Machine-learning estimates, not calculations

{"compound": "orthorhombic ScGe(010) on A15 Nb₃Te(100)", "method": "ML-estimated r²SCAN+rVV10", "work of interfacial separation [J/m2]": 2.45}
{"compound": "cubic LaPt₂(111) on B2 PrMg(110)", "method": "ML-estimated r²SCAN+rVV10", "work of interfacial separation [J/m2]": 2.16}